Estimated by a model fitted to DFT

{"compound": "cubic HfO2(111) deposited on MgS(100)", "method": "ML-estimated r²SCAN+rVV10", "work of separation per unit area [J m-2]": 0.6}